Machine-learning estimates for possibly hypothetical materials

We ran ML-r²SCAN on HfZr2MoN (P4/mmm) and found that its √⟨v_F²⟩ is 5.23 ×10⁵ m/s.
We ran ML-r²SCAN on Ca<sub>2</sub>AuZn<sub>7</sub> (P4mm, tetragonal) and found that its √⟨v_F²⟩ is 8.2 ×10⁵ m/s.
When ScAu<sub>2</sub>Te<sub>3</sub> (Cmmm, orthorhombic) is calculated with ML-r²SCAN, the √⟨v_F²⟩ is 5.60 ×10⁵ m/s.
When Zn<sub>4</sub>Ir<sub>3</sub> (I-43d, cubic) is calculated with ML-r²SCAN, the √⟨v_F²⟩ is 3.85 ×10⁵ m/s.
We ran ML-r²SCAN on TaRh<sub>2</sub>FeC (P4/mmm, tetragonal) and found that its √⟨v_F²⟩ is 3.35 ×10⁵ m/s.
When GaSn<sub>5</sub> (Cmmm, orthorhombic) is calculated with ML-r²SCAN, the √⟨v_F²⟩ is 14.1 ×10⁵ m/s.
When LaPtIn<sub>6</sub> (Cm, monoclinic) is calculated with ML-r²SCAN, the √⟨v_F²⟩ is 6.90 ×10⁵ m/s.
When La2Cu3In4Si (P-4m2) is calculated with ML-r²SCAN, the √⟨v_F²⟩ is 5.84 ×10⁵ m/s.
When Hf<sub>24</sub>TiZn<sub>10</sub>Ag<sub>3</sub>Rh<sub>2</sub> (P-1, triclinic) is calculated with ML-r²SCAN, the √⟨v_F²⟩ is 2.10 ×10⁵ m/s.
When La<sub>6</sub>Sb<sub>2</sub>ON (Fm-3m, cubic) is calculated with ML-r²SCAN+rVV10, the √⟨v_F²⟩ is 4.83 ×10⁵ m/s.
When Zr<sub>2</sub>Ag<sub>4</sub>GaIn<sub>3</sub> (P-4m2, tetragonal) is calculated with ML-r²SCAN, the √⟨v_F²⟩ is 5.10 ×10⁵ m/s.
We ran ML-r²SCAN on SrLa<sub>5</sub> (Imma, orthorhombic) and found that its √⟨v_F²⟩ is 2.56 ×10⁵ m/s.
We ran ML-r²SCAN on TaZn2Ru5Mn2 (P4/mbm) and found that its √⟨v_F²⟩ is 2.99 ×10⁵ m/s.
When KRbYHfBi<sub>2</sub> (P-1, triclinic) is calculated with ML-r²SCAN+rVV10, the √⟨v_F²⟩ is 2.66 ×10⁵ m/s.
We ran ML-r²SCAN on Ta<sub>2</sub>MoCo (P4/mmm, tetragonal) and found that its √⟨v_F²⟩ is 5.14 ×10⁵ m/s.
We ran ML-r²SCAN on NiCo<sub>4</sub> (I4/m, tetragonal) and found that its √⟨v_F²⟩ is 4.95 ×10⁵ m/s.